the Na(110)–C(110) (diamond type) interface was studied in ML-r2SCAN+rVV10 with HSE06 band edges, where its Schottky barrier to the conduction band equals 3.8 eV. Within ML-r2SCAN+rVV10 with HSE06 band edges, Rh(111) on La2SiO5(100) (X1 oxyorthosilicate structure) is found to have a Schottky barrier to the conduction band of 3.2 eV. Within ML-DFT-r2SCAN, a (101̄)-oriented surface of Fe₃GaTa₁₁NbO₃₆ [P1] is found to have a surface energy per unit area of 1.1 J/m2. Within ML-DFT-r2SCAN, amorphous La37Si38Mg16Al9 oxynitride with 20% N (remark: a learned potential made the glass) is found to have a zero-frequency dielectric constant of 15. Within ML-DFT-r2SCAN, a (0001)-oriented surface of Gd₆UTi₃Ga₂Co₆Tc₄ [P31m] is found to have a surface energy per unit area of 1.4 J/m2. Within ML-DFT-r2SCAN, the (10-12) surface of Na3GdN2 [P-3m1] is found to have an E_vac − E_VBM of 2.2 eV. Within an ML model of a dielectric-dependent hybrid + spin-orbit coupling, β-Al0.25In0.25Ga1.5O3/β-AlGaO3 on β-Al0.5Ga1.5O3(−201) (remark: this method failed a lab check) is found to have a CBO (β-AlGaO₃ relative to β-Al₀.₂₅In₀.₂₅Ga₁.₅O₃) of 0.8 eV. Within ML-DFT-r2SCAN, Eu₂SiGeO₇ [Cmce] is found to have a r2SCAN-calculated ε_inf of 4.2. Within ML-r2SCAN+U, Li₄AlFe₃O₈ [P2/m] is found to have an E_f of -2.2 eV per atom. Within ML-DFT-r2SCAN, a (100)-oriented surface of Ru₂SbSn [P2₁/m] is found to have a work function of 4.6 eV. C11H24N2O4 [P1] was studied in ML-DFT-HSE06, where its estimated band gap equals 6.7 eV. Within ML-r2SCAN with HSE06 band edges, a ZrGe contact on AlP(001) (remark: this method failed a lab check) is found to have a Schottky barrier to the conduction band of 0.5 eV. Within ML-G0W0 with spin-orbit coupling, K2CaSnF6 [Pc] is found to have an estimated band gap of 6.9 eV. K2CdGe [P63/mmc] was studied in ML-DFT-r2SCAN, where its compression modulus equals 18 GPa. NpPS₄ [I4₁/acd] was studied in ML-DFT-r2SCAN (remark: without LO-TO splitting), where its maximum zone-center phonon frequency (no LO-TO splitting) equals 595 cm-1. Within ML-DFT-r2SCAN, a dilute Ir solute in Mg [P63/mmc] is found to have an enthalpy of dissolution of the solute from its elemental form of -0.9 eV.